About these data: all values are estimated by a machine-learned model of the named method and are neither calculated nor measured. Some random noise has been added.

This section concerns a defect pair in germanium with substitutional Pd on the Ge site next to Se on the Ge sublattice, whose neutral complex binding energy in estimated HSE06 is 1.94 eV.
We report the estimated HSE06 defect binding energy (pair and separate parts all uncharged, positive means bound) for interstitial F as a nearest neighbour of a single Ag atom replacing Si in silicon as about 1.09 eV.
For the pair binding energy (neutral charge states, negative if unbound) for a defect pair in germanium with Cd at a site normally held by Ge next to H at a site normally held by Ge, the estimated HSE06 value is about 1.4 eV.
Estimated HSE06 predicts the neutral binding energy (referenced to the two isolated neutral defects, positive if pairing is favoured) for O at an interstitial site as a nearest neighbour of Se occupying one Si site in SiGe to be 0.55 eV.
What does estimated HSE06 give for the binding energy of the added interstitial of a vacancy decorated with four S on adjacent substitutional sites in Ge after capturing the Cl_i defect (remark: all defects neutral)? 2.5 eV.
In the estimated HSE06 description of interstitial C held at a vacant site bordered by one Ga in substitutional positions in germanium, the sequential binding energy (energy with which the preformed neutral cluster holds one further neutral interstitial) is about 4.8 eV.
According to estimated HSE06, the pair binding strength (energy by which the neutral pair lies below its separate neutral constituents) for substitutional Cl on the Si site immediately neighbouring an extra B atom between lattice sites in silicon equals 4.09 eV.
System: the defect in silicon made by adding Al at an interstitial site to a monovacancy with one Te substituted in its first shell; functional: estimated HSE06; interstitial binding energy (relative to the existing neutral cluster and a distant neutral interstitial, positive if bound): 5.2 eV.
The table lists the estimated HSE06 neutral-state binding energy for the first-neighbour pair formed by Ba occupying one Ge site and substitutional Zr in Ge (Fd-3m) as 2.2 eV.
Evaluating the pair stabilization energy (energy saved by combining two neutral defects into a neutral complex) for the nearest-neighbour pair of an extra Al atom between lattice sites and the Na_Ge substitutional defect in SiGe, ordered as zinc blende (the real alloy is random) with estimated HSE06 gives 5.0 eV.
The predicted trap binding energy (last interstitial only, all species neutral, positive if trapped) for a single vanadium interstitial bound to a vacancy whose nearest neighbours include one Zn in Si, using estimated HSE06, is 2.4 eV.
Estimated HSE06 neutral-pair binding energy for Mn at an interstitial site with one Ni atom in place of a host Ge atom as its nearest neighbour in germanium: 1.7 eV.
The estimated HSE06 number for the defect-defect binding energy of a complex of the Pd interstitial and S at an interstitial site at nearest-neighbour separation in SiGe (F-43m) (remark: all defects neutral) is 0.6 eV.
Applied to the first-neighbour pair formed by substitutional Bi and Zn at an interstitial site in germanium, estimated HSE06 gives the pair stabilization energy (energy saved by combining two neutral defects into a neutral complex) as 0.24 eV.
Estimated HSE06 puts the defect-defect binding energy for a single O atom replacing Si directly beside the Bi_Si substitutional defect in SiGe (F-43m) (remark: all defects neutral) at 0.5 eV.
According to estimated HSE06, the complex binding energy (sum of the two neutral formation energies minus that of the neutral pair) for the nearest-neighbour pair of substitutional N on the Ge site and the N interstitial in Ge (Fd-3m) equals 1.99 eV.
For a single Pt interstitial next to the Pt interstitial in SiGe (remark: all defects neutral), the estimated HSE06 pairwise binding energy is about 1.04 eV.
We consider the nearest-neighbour pair of an interstitial Fe atom and one Al atom in place of a host Si atom in SiGe, for which the estimated HSE06 binding energy (drop in energy from two distant neutral defects to one neutral pair) is 1.35 eV.
